Approximate values from a learned model for possibly hypothetical materials (not calculations):

Ta(110)/PbWO$_4$(101) (scheelite type) stack by ML-r²SCAN+rVV10 with HSE06 band edges -> E$_c$ − E$_F$ at the interface 1.3 eV